Estimated by a model fitted to DFT

{"compound": "rock-salt ZrN", "system": "Va_N-mediated Ru_N diffusion", "method": "ML-predicted r2SCAN", "migration barrier [eV]": 3.95}
{"compound": "monoclinic HfO2", "space_group": "P21/c", "system": "interstitial Cu next to interstitial H", "method": "ML-estimated HSE06", "remark": "shallow levels aren't counted", "transition level above valence band (+3/+2) [eV]": 2.06}
{"compound": "theta-Al2O3", "system": "substitutional Br on the O site neighboring substitutional Hf on the Al site", "method": "surrogate HSE06", "binding energy (positive if they attract) (Fermi level at the valence band's top) [eV]": -0.77}
{"compound": "zinc-blende ZnTe", "system": "S_i migration, +1 charge state", "method": "estimated r2SCAN", "migration barrier [eV]": 0.62}
{"compound": "zinc-blende BAs", "system": "Pt_i migration, neutral", "method": "ML-r2SCAN", "migration barrier [eV]": 1.18}
{"compound": "InGaZnO4", "space_group": "P2/m, No. 10", "system": "substitutional F on the O site neighboring substitutional La on the Ga site, an ordered alloy", "method": "ML-predicted HSE06", "remark": "shallow levels aren't counted", "transition level below conduction band (+2/+1) [eV]": 2.94}
{"compound": "zinc-blende InP", "system": "substitutional Al on the In site neighboring substitutional Li on the In site", "method": "ML-HSE06", "remark": "shallow levels aren't counted", "transition level above valence band (0/-1) [eV]": 0.17}
{"compound": "β-Si3N4", "space_group": "P63/m, No. 176", "system": "substitutional Ag on the Si site neighboring substitutional Y on the Si site", "method": "surrogate HSE06", "remark": "shallow levels aren't counted", "transition level above valence band (-3/-4) [eV]": 3.68}
{"compound": "α-quartz SiO2", "space_group": "P3221, No. 154", "system": "substitutional Ba on the Si site neighboring interstitial F", "method": "estimated HSE06", "binding energy (positive if they attract) (Ba_Si(-1) + F_i(-1) → Ba_Si–F_i(-2)) [eV]": 0.66}
{"compound": "4H-SiC", "system": "substitutional S on the Si site neighboring substitutional Sb on the Si site", "method": "surrogate HSE06", "remark": "shallow levels aren't counted", "transition level above valence band (+1/0) [eV]": 3.05}
{"compound": "zinc-blende SiGe", "system": "substitutional N on the Si site neighboring substitutional S on the Ge site, an ordered alloy", "method": "estimated HSE06", "binding energy (positive if they attract) (N_Si(-1) + S_Ge(+1) → N_Si–S_Ge(0)) [eV]": 2.06}
{"compound": "monoclinic ZrO2", "space_group": "P21/c", "system": "P on Zr's site next to interstitial O", "method": "ML-HSE06", "remark": "shallow levels aren't counted", "transition level above valence band (+3/+2) [eV]": 0.84}
{"compound": "zinc-blende CdTe", "system": "substitutional C on the Te site neighboring substitutional P on the Te site", "method": "ML-HSE06", "binding energy (positive if they attract) (between neutral defects) [eV]": 0.35}
{"compound": "CuAu-I ordered InGaAs2", "space_group": "P-4m2", "system": "Li on In's site next to interstitial O, an ordered alloy", "method": "ML-HSE06", "remark": "shallow levels aren't counted", "transition level above valence band (0/-1) [eV]": 0.3}
{"compound": "α-quartz GeO2", "space_group": "P3121, No. 152", "system": "substitutional Al on the Ge site neighboring substitutional Sc on the Ge site", "method": "ML-HSE06", "remark": "shallow levels aren't counted", "transition level above valence band (-1/-2) [eV]": 3.11}
{"compound": "wurtzite AlN", "system": "substitutional Nb on the Al site neighboring a vacant Al site", "method": "ML-predicted HSE06", "binding energy (positive if they attract) (Nb_Al(+2) + v_Al(-3) → Nb_Al–v_Al(-1)) [eV]": 3.8}
{"compound": "diamond cubic Si", "space_group": "Fd-3m", "system": "I on Si's site next to interstitial Cl", "method": "estimated HSE06", "binding energy (positive if they attract) (I_Si(0) + Cl_i(0) → I_Si–Cl_i(0)) [eV]": 1.42}
{"compound": "C", "space_group": "Fd-3m, No. 227", "system": "Ga at a substitutional site neighboring interstitial N", "method": "estimated HSE06", "binding energy (positive if they attract) (Fermi level at mid-gap) [eV]": 1.02}
{"compound": "diamond-cubic Ge", "system": "Te at a substitutional site neighboring Te at a substitutional site", "method": "estimated HSE06", "binding energy (positive if they attract) (Te_Ge(+2) + Te_Ge(+2) + 2 e⁻ → Te_Ge–Te_Ge(+2)) [eV]": -0.13}
{"compound": "zinc-blende GaAs", "system": "Lu_i migration, +3 charge state", "method": "surrogate r2SCAN", "migration barrier [eV]": 1.64}
{"compound": "2H-MoS2", "space_group": "P63/mmc, No. 194", "system": "substitutional I on the S site neighboring interstitial N", "method": "ML-estimated HSE06", "binding energy (positive if they attract) (I_S(+1) + N_i(0) → I_S–N_i(+1)) [eV]": -0.12}
{"compound": "wurtzite GaN", "space_group": "P63mc, No. 186", "system": "substitutional C on the Ga site neighboring substitutional F on the N site", "method": "ML-HSE06", "binding energy (positive if they attract) (between neutral defects) [eV]": 2.12}
{"compound": "wurtzite ZnO", "space_group": "P63mc, No. 186", "system": "substitutional Ta on the Zn site neighboring interstitial C", "method": "surrogate HSE06", "binding energy (positive if they attract) (between neutral defects) [eV]": 0.73}
{"compound": "zinc-blende ZnS", "space_group": "F-43m, No. 216", "system": "substitutional N on the S site neighboring a vacant S site", "method": "ML-predicted HSE06", "binding energy (positive if they attract) (Fermi level at the conduction band's bottom) [eV]": -0.25}